Cd₂SeTe(001) covered by TiB₂ by ML-DFT (r2SCAN) → interfacial energy σ 1.95 J m⁻²
orthorhombic AgPdSbS₃ (No. 19) by ML-r2SCAN+rVV10 → hole mass 1.37 m_e
hexagonal MgHfGeB₆ (No. 183) by ML-DFT (r2SCAN) → ρ(300 K) 11.9 uOhm cm
AlAs₀.₇₅Sb₀.₂₅/InP heterostructure (substrate: In₀.₉₃₇₅Ga₀.₀₆₂₅P(001)) by ML-HSE06 + spin-orbit coupling (remark: this method failed a lab check) → valence band offset ΔEv (positive if lower in InP) 0.29 eV
orthorhombic V₄Si₅As₃ (No. 51), neutral silicon monovacancy (v_Si), Si-rich by ML-DFT (r2SCAN) → energy of formation 1.53 eV
trigonal strontium magnesium arsenide SrMg₂As₂ (No. 164), (101̄0) facet, from the bulk band edges by ML-hybrid DFT (HSE06) → ionization potential (IP) 3.34 eV
hexagonal Ba₂SiO₄ (No. 173), oxygen monovacancy (V_O) by ML-r2SCAN with HSE06 band edges (remark: further charges may be stable) → trap level Et − Ev (+/0) 3.27 eV
perovskite CaNbO₃, (010) facet by ML-BEEF-vdW, on RPBE's structures → ΔE_CO* (BEEF-vdW) -1.34 eV
monoclinic Zn₂SbS₃ (No. 9), Zn–Sb antisite pair, charge: 0 by ML-DFT (r2SCAN) → total energy change on exchanging the positions of two nearby atoms 1.03 eV
orthorhombic intermetallic CaCuGa (No. 62) by ML-PBEsol + spin-orbit coupling → ρ(300 K) 30.2 uOhm cm
hexagonal LiCdBO₃, neutral boron monovacancy (V_B), B-rich by ML-DFT (r2SCAN) → energy of formation 9.25 eV
monoclinic barium strontium cadmium telluride BaSr₂CdTe₄ (No. 10) by ML-hybrid DFT (HSE06) → predicted bandgap energy 1.83 eV